formula & space group & method & Pugh ratio (K/G) \\
\hline
orthorhombic Ga$_{2}$AlLa$_{3}$Ca$_{2}$ & Pmm2 & ML-r2SCAN & 1.85 \\
orthorhombic Pd$_{2}$SrGe & Pnma & ML-r2SCAN & 2.77 \\
Hf8InC4 & Pccn & ML-r2SCAN & 1.74 \\
CsNi2F5 & P42/mnm & ML-r2SCAN & 2.09 \\
NaTl3Cl6 & P21/c & ML-r2SCAN+rVV10 & 2.80 \\
tetragonal Bi$_{2}$InCo$_{7}$ & I4/mmm & ML-r2SCAN & 3.09 \\
FeCr2 & I4/mmm & ML-r2SCAN & 1.115 \\
trigonal InFe$_{2}$NiPIr & P3m1 & ML-r2SCAN & 2.77 \\
monoclinic Ra$_{2}$CuO$_{6}$H$_{6}$ & P2$_{1}$/c & ML-r2SCAN & 2.11 \\
monoclinic Cu$_{7}$Mg$_{7}$La$_{3}$O$_{18}$ & C2/m & ML-r2SCAN+U & 1.96 \\
trigonal Ca$_{8}$Ga$_{12}$As$_{4}$Pd$_{7}$Rh & P$\bar{3}$m1 & ML-r2SCAN & 2.17 \\
tetragonal Ga$_{3}$FeY$_{4}$ & P4/mmm & ML-r2SCAN & 2.10 \\
monoclinic Au$_{2}$Pt$_{2}$Mg & C2/m & ML-r2SCAN & 3.65 \\
monoclinic Pb$_{2}$Cd$_{2}$Rb$_{3}$Cs & Pm & ML-r2SCAN & 1.81 \\
VZr9Zn2 & P4/mmm & ML-r2SCAN & 2.23 \\
tetragonal Pd$_{2}$Ga$_{3}$Al$_{3}$Ca$_{4}$Ba$_{4}$ & P4bm & ML-r2SCAN & 1.91 \\
BaYAuSi3 & Fmmm & ML-r2SCAN & 1.49 \\
tetragonal AlAu$_{4}$Rh & I4/mcm & ML-r2SCAN & 4.70 \\
monoclinic RhSr$_{5}$ & C2/m & ML-r2SCAN & 1.58 \\
Nb3Se2 & I4/mmm & ML-r2SCAN+rVV10 & 1.53 \\
tetragonal Mg$_{4}$Ca$_{4}$N & I4/mmm & ML-r2SCAN & 1.82 \\
monoclinic C$_{8}$H$_{7}$O$_{2}$RbAl & P2$_{1}$/c & ML-r2SCAN+rVV10 & 2.31 \\
monoclinic Mo$_{3}$InLiCs$_{2}$O$_{12}$ & P2$_{1}$ & ML-r2SCAN & 1.88 \\
orthorhombic Al$_{4}$AuNiSr$_{2}$ & Amm2 & ML-r2SCAN & 1.52 \\